Surrogate-model predictions

## beta-Si3N4 (space group P63/m), S on N's site next to interstitial O
ML-HSE06 results
Eb for S_{N} (q = +1) + Oᵢ (q = 0) → (S_{N}-Oᵢ) (q = +1) (energy released on pairing): 0.83 eV

## 2H-tungsten diselenide, hydrogen interstitial defect adjacent to tungsten-site barium
ML-estimated HSE06 results
Eb for Fermi level in the middle of the gap (energy released on pairing): 1.27 eV

## alpha-quartz silica (space group P3₂21, #154), iron interstitial defect adjacent to silicon-site magnesium
surrogate HSE06 results
Eb for Mg_{Si} (q = 0) + Feᵢ (q = +2) → (Mg_{Si}-Feᵢ) (q = +2) (energy released on pairing): 2.65 eV

## HZO (space group Pc, #7), zirconium-site tungsten adjacent to hafnium-site scandium, an ordered alloy
estimated HSE06 results
Eb for Sc_{Hf} (q = -1) + W_{Zr} (q = +1) → (Sc_{Hf}-W_{Zr}) (q = 0) (energy released on pairing): 0.31 eV

## wurtzite zinc oxide (space group P6₃mc, #186), zinc-site magnesium adjacent to oxygen-site iodine
ML-predicted HSE06 results
Eb for I_{O} (q = +2) + Mg_{Zn} (q = 0) → (I_{O}-Mg_{Zn}) (q = +2) (energy released on pairing): 0.05 eV

## carbon (space group Fd-3m, #227), substitutional indium adjacent to substitutional boron
ML-HSE06 results
Eb for B_{C} (q = -1) + In_{C} (q = +1) + h⁺ → (B_{C}-In_{C}) (q = +1) (energy released on pairing): 3.11 eV

## hexagonal lanthanum oxide (space group P-3m1, #164), manganese interstitial defect adjacent to lanthanum-site hafnium
ML-predicted HSE06 results
Eb for Hf_{La} (q = +1) + Mnᵢ (q = +1) → (Hf_{La}-Mnᵢ) (q = +2) (energy released on pairing): 0.48 eV

## monoclinic HfO2 (space group P21/c), Te on O's site next to interstitial Na
ML-HSE06 results
Eb for Te_{O} (q = +6) + Naᵢ (q = +1) → (Te_{O}-Naᵢ) (q = +7) (energy released on pairing): -0.99 eV

## bixbyite indium oxide (space group Ia-3, #206), indium-site rhenium adjacent to indium-site calcium
ML-estimated HSE06 results
Eb for Fermi level at the conduction band minimum (energy released on pairing): 0.65 eV

## HfSiO4 (space group I41/amd), In on Hf's site next to Ti on Si's site
ML-HSE06 results
Eb for In_{Hf} (q = 0) + Ti_{Si} (q = +1) → (In_{Hf}-Ti_{Si}) (q = +1) (energy released on pairing): 0.42 eV

## boron nitride (space group F-43m, #216), boron-site zinc adjacent to boron-site indium
ML-HSE06 results
Eb for In_{B} (q = 0) + Zn_{B} (q = -1) → (In_{B}-Zn_{B}) (q = -1) (energy released on pairing): -0.34 eV

## 4H-silicon carbide, fluorine interstitial defect adjacent to silicon-site nitrogen
ML-HSE06 results
Eb for N_{Si} (q = +1) + Fᵢ (q = -1) → (N_{Si}-Fᵢ) (q = 0) (energy released on pairing): 1.57 eV

## wurtzite gallium nitride, iron interstitial defect adjacent to gallium-site indium
ML-estimated HSE06 results
Eb for Fermi level at the valence band maximum (energy released on pairing): -0.04 eV

## ceria (CeO₂) (space group Fm-3m, #225), cerium vacancy defect adjacent to cerium-site zinc
ML-estimated HSE06 results
Eb for Zn_{Ce} (q = -2) + v_{Ce} (q = -1) → (Zn_{Ce}-v_{Ce}) (q = -3) (energy released on pairing): 0.65 eV

## cuprite cuprous oxide, manganese interstitial defect adjacent to copper-site molybdenum
ML-predicted HSE06 results
Eb for Fermi level at the valence band maximum (energy released on pairing): -0.98 eV

## corundum (alumina), aluminum-site strontium adjacent to aluminum-site iron
estimated HSE06 results
Eb for Fe_{Al} (q = -2) + Sr_{Al} (q = -1) → (Fe_{Al}-Sr_{Al}) (q = -3) (energy released on pairing): -0.55 eV

## monoclinic zirconia (space group P2₁/c, #14), zirconium-site molybdenum adjacent to zirconium-site gallium
estimated HSE06 results
Eb for Fermi level in the middle of the gap (energy released on pairing): 0.71 eV

## wurtzite aluminum nitride (space group P6₃mc, #186), hydrogen interstitial defect adjacent to aluminum-site lanthanum
ML-HSE06 results
Eb for La_{Al} (q = 0) + Hᵢ (q = -1) → (La_{Al}-Hᵢ) (q = -1) (energy released on pairing): 0.34 eV

## cubic zinc sulfide, sulfur-site silicon adjacent to zinc-site magnesium
ML-estimated HSE06 results
Eb for Fermi level in the middle of the gap (energy released on pairing): 0.1 eV

## 2H-molybdenum disulfide, chromium interstitial defect adjacent to molybdenum-site beryllium
ML-predicted HSE06 results
Eb for Fermi level in the middle of the gap (energy released on pairing): 2.72 eV

## zinc-blende InP (space group F-43m), Se on P's site next to Si on P's site
ML-HSE06 results
Eb for Fermi level at the conduction band minimum (energy released on pairing): 0.25 eV

## fluorite calcium fluoride, calcium-site scandium adjacent to calcium-site potassium
estimated HSE06 results
Eb for K_{Ca} (q = 0) + Sc_{Ca} (q = +1) → (K_{Ca}-Sc_{Ca}) (q = +1) (energy released on pairing): 0.37 eV

## IGZO (space group P2/m, #10), indium vacancy defect adjacent to gallium-site titanium, an ordered alloy
ML-HSE06 results
Eb for Ti_{Ga} (q = +1) + v_{In} (q = -3) → (Ti_{Ga}-v_{In}) (q = -2) (energy released on pairing): 1.1 eV

## zinc-blende GaAs (space group F-43m), Cu on Ga's site next to interstitial Fe
ML-estimated HSE06 results
Eb for Cu_{Ga} (q = -1) + Feᵢ (q = +1) → (Cu_{Ga}-Feᵢ) (q = 0) (energy released on pairing): 0.8 eV

## zinc-blende gallium phosphide (space group F-43m, #216), phosphorus-site selenium adjacent to gallium-site carbon
ML-HSE06 results
Eb for C_{Ga} (q = +1) + Se_{P} (q = +1) → (C_{Ga}-Se_{P}) (q = +2) (energy released on pairing): -0.31 eV

## cubic boron arsenide (space group F-43m, #216), boron-site tin adjacent to arsenic-site gallium
estimated HSE06 results
Eb for Fermi level in the middle of the gap (energy released on pairing): 1 eV

## 2H-tungsten disulfide, hydrogen interstitial defect adjacent to a fluorine interstitial defect
surrogate HSE06 results
Eb for Fᵢ (q = -1) + Hᵢ (q = +1) → (Fᵢ-Hᵢ) (q = 0) (energy released on pairing): 1.09 eV

## rhombohedral perovskite lanthanum aluminate, lanthanum-site yttrium adjacent to aluminum-site titanium
ML-estimated HSE06 results
Eb for Fermi level in the middle of the gap (energy released on pairing): 0.07 eV

## zinc-blende cadmium telluride, tellurium-site oxygen adjacent to cadmium-site boron
ML-HSE06 results
Eb for B_{Cd} (q = +1) + O_{Te} (q = 0) + 2 e⁻ → (B_{Cd}-O_{Te}) (q = -1) (energy released on pairing): 0.3 eV

## zinc-blende ZnTe, tellurium-site phosphorus adjacent to zinc-site arsenic
ML-HSE06 results
Eb for neutral defects (energy released on pairing): 1.83 eV

## beta-gallium oxide (space group C2/m, #12), native oxygen interstitial adjacent to a gallium vacancy defect
ML-HSE06 results
Eb for v_{Ga} (q = -2) + Oᵢ (q = 0) → (v_{Ga}-Oᵢ) (q = -2) (energy released on pairing): 1.55 eV

## α-quartz germanium dioxide (space group P3₁21, #152), hydrogen interstitial defect adjacent to germanium-site lutetium
ML-HSE06 results
Eb for Lu_{Ge} (q = +1) + Hᵢ (q = +1) → (Lu_{Ge}-Hᵢ) (q = +2) (energy released on pairing): 0.58 eV